ML-r²SCAN gives Y$_{6}$MnSe$_{8}$ (Fm$\bar{3}$m) a formation enthalpy of -1.99 eV per atom. ML-r²SCAN predicts that Hf6Ti15Nb9Si10 (R32) has an intrinsic resistivity at 300 K of 133 μΩ·cm. ML-r²SCAN predicts that amorphous B78Al14Sc8 oxide (remark: a learned potential made the glass) has a static relative permittivity of 4.73. ML-GGA-PBEsol predicts that NbMn2Th4 (Immm) has an intrinsic resistivity at 300 K of 94 μΩ·cm. ML-r2SCAN+rVV10 gives AgRhSe2 (C2/m) a shear modulus of 19.3 GPa. ML-r2SCAN+rVV10 gives the Ir(001)/LaPO$_{4}$(001) (monazite type) interface (remark: this method failed a lab check) a W$_{sep}$ of 1.07 J m-2. ML-r²SCAN gives the Ta$_{2}$Co/AlN(0001) interface a specific interface energy γ$_{i}$ of 2.66 J m-2. ML-r2SCAN+rVV10 gives the (110) AgAu$_{2}$AsS$_{4}$ surface (I$\bar{4}$2m) a work function φ of 5.70 eV. ML-r2SCAN+rVV10 predicts that CuPd(110) on Si-ended RuSi(111) (caesium chloride structure) (remark: this method failed a lab check) has a W$_{sep}$ of 3.35 J m-2. ML-r²SCAN predicts that Zr4C3O (C2/m) has an estimated VBM–CBM gap of 0.00 eV. ML-r²SCAN gives the (100) surface of LaYSb2O8 (P21/c) a r2SCAN E$_{ad}$(H$_{2}$O) of -1.05 eV. ML-r2SCAN+rVV10 predicts that La8GeSb5 (I-4) has an estimated VBM–CBM gap of 0.00 eV. ML-r²SCAN gives the (11$\bar{2}$) Zr$_{3}$As surface (C2/c) a work function φ of 3.63 eV. ML-r²SCAN predicts that amorphous Ge33Sn20Se47 (remark: a learned potential made the glass) has a static relative permittivity of 29.2. ML-r2SCAN and HSE06 gives Cs2Rb3ReO6 (C2/m) a clamped-ion dielectric permittivity ε(∞) of 3.41. ML-r2SCAN+rVV10 with HSE06 band edges predicts that Cr$_{2}$O$_{3}$(0001) (R$\bar{3}$c) with a NbRh$_{3}$(110) (Pm$\bar{3}$m) overlayer (remark: this method failed a lab check) has a Schottky barrier Φ$_{n}$ of 1.72 eV. ML-r²SCAN gives SrCd2O3 (Cmcm) a r2SCAN electronic dielectric constant of 4.35. an ML model of a dielectric-dependent hybrid with spin–orbit coupling predicts that a NaTaO$_{3}$/Ag$_{0.5}$K$_{0.5}$NbO$_{3}$ heterostructure grown on KTaO$_{3}$(001) (remark: this method failed a lab check) has a valence-band offset (NaTaO$_{3}$ minus K$_{0.5}$Ag$_{0.5}$NbO$_{3}$) of -0.48 eV. ML-r2SCAN+rVV10 gives AgInTe$_{2}$(001) (I$\bar{4}$2d) covered by TiC(100) (Fm$\bar{3}$m) (remark: this method failed a lab check) a W$_{sep}$ of 0.66 J m-2. ML-r2SCAN+U gives Ba$_{2}$Ni$_{3}$O$_{8}$ (C2/m) a hole effective mass of 3.4 m0. ML-r2SCAN with HSE06 band edges predicts that the PtSi/GaN(0001) interface (remark: this method failed a lab check) has a Schottky barrier Φ$_{n}$ of 1.06 eV. ML-r2SCAN+rVV10 predicts that RuAl(110) on NaTaO3(120) (orthorhombic perovskite structure) (remark: this method failed a lab check) has a W$_{sep}$ of 1.06 J m-2. ML-r2SCAN+rVV10 predicts that melt-quenched amorphous aluminum silicon zirconium oxynitride (Si/(Al+Si+Zr) = 0.24, Zr/(Al+Si+Zr) = 0.09, N/(N+O) = 0.44) (remark: a learned potential made the glass) has a gravimetric density of 3.34 g/cc. ML-r2SCAN+rVV10 gives the (001) Mn$_{3}$Se$_{2}$S surface (Cm) a surface formation energy of 0.61 J m-2. ML-HSE predicts that N replacing Zr in barium zirconate (BaZrO$_{3}$) (Pm$\bar{3}$m) (remark: further charges may be stable) has a transition level ε(−/0) measured from the VBM of 2.39 eV. ML-r²SCAN predicts that V12PtSn3 (Pmmm) has a formation enthalpy of -0.19 eV per atom. ML-r²SCAN gives largely disordered SiHf on amorphous ZrO2 with 7 O/nm² between them (remark: a learned potential made the glass; this method failed a lab check) an effective work function of 3.64 eV. an ML model of a dielectric-dependent hybrid with spin–orbit coupling gives BaTiO3/Ba0.5Pb0.5Zr0.75Ge0.25O3 on Ba0.5Pb0.5TiO3(001) (remark: this method failed a lab check) a valence-band offset (BaTiO$_{3}$ minus Ba$_{0.5}$Pb$_{0.5}$Zr$_{0.75}$Ge$_{0.25}$O$_{3}$) of -0.35 eV. ML-r2SCAN+rVV10 with HSE06 band edges predicts that P-43m Cu3VS4(100) on Fm-3m PbTe(110) has a valence-band offset (Cu$_{3}$VS$_{4}$ minus PbTe) of -0.66 eV. ML-r2SCAN+U predicts that CoYTeO$_{6}$ (I$\bar{4}$m2) (at 300 K) has an isotopically pure lattice thermal conductivity of 9.5 W/(m K). ML-r2SCAN+rVV10 gives the (211) CaIr surface (Pm$\bar{3}$m) a surface formation energy of 1.06 J m-2. ML-BEEF-vdW, on RPBE's structures gives the (510) Sc$_{7}$In$_{3}$ surface (C2/m) an energy of adsorption E$_{ad}$ of nitrogen at the BEEF-vdW level of -3.21 eV.